{"compound": "β-Al1.5Ga0.5O3/β-Al0.75In0.5Ga0.75O3 on β-Al0.75Ga1.25O3(001)", "method": "an ML model of a dielectric-dependent hybrid with spin–orbit coupling", "remark": "this method failed a lab check", "VBO (β-Al1.5Ga0.5O3 relative to β-Al0.75In0.5Ga0.75O3) [eV]": -0.51}
{"compound": "glassy (Al2O3)0.51(Nb2O5)0.3(La2O3)0.19", "method": "ML-r2SCAN+rVV10", "remark": "a learned potential made the glass", "mass per unit volume [g/cm^3]": 4.48}
{"compound": "glassy Ge32As49Te19", "method": "ML-r2SCAN with HSE06's shift", "remark": "a learned potential made the glass; this method failed a lab check", "estimated Tauc gap energy ET [eV]": 0.49}
{"compound": "single-layer bismuth oxyiodide contacted by zirconium ditelluride", "method": "ML-r2SCAN+rVV10 with HSE06 band edges", "remark": "this method failed a lab check", "φBn [eV]": 0.18}
{"compound": "amorphous Zn71Ga25S4 oxide", "method": "ML-r2SCAN+rVV10", "remark": "a learned potential made the glass", "mass per unit volume [g/cm^3]": 5.28}
{"compound": "hexagonal C8Ga3V12", "space_group": "P63/mcm, #193", "system": "(11-20) surface plane", "method": "ML-RPBE", "ΔE_CH3* (RPBE) [eV]": 0.03}
{"compound": "orthorhombic NaS4TaW", "space_group": "Pmmn, #59", "system": "neutral sulfur vacancy (V(S)), μ_S at the S-rich limit", "method": "ML-r2SCAN meta-GGA", "ΔEf [eV]": 3.56}
{"compound": "tetragonal FeLaSrY2", "space_group": "P4/mmm, #123", "method": "ML-r2SCAN meta-GGA", "plasma frequency [eV]": 2.36}
{"compound": "orthorhombic CrCuS4V", "space_group": "Imma, #74", "system": "(110) surface plane", "method": "ML-r2SCAN meta-GGA", "electron work function [eV]": 5.57}
{"compound": "Al0.85Sr0.15O0.7N0.48 glass", "method": "ML-r2SCAN with HSE06's shift", "remark": "a learned potential made the glass; this method failed a lab check", "estimated Tauc gap energy ET [eV]": 4.13}
{"compound": "Cu3Ta4S8", "space_group": "P63mc", "method": "ML-r2SCAN meta-GGA", "compression modulus [GPa]": 113}
{"compound": "Ga0.5In0.5As/Hg0.375Zn0.625S0.6875Se0.3125 heterostructure, (001) orientation, at the in-plane lattice constant of InAs", "method": "ML-HSE06 with spin–orbit coupling", "remark": "this method failed a lab check", "VBO (In0.5Ga0.5As relative to Hg0.375Zn0.625S0.6875Se0.3125) [eV]": 0.59}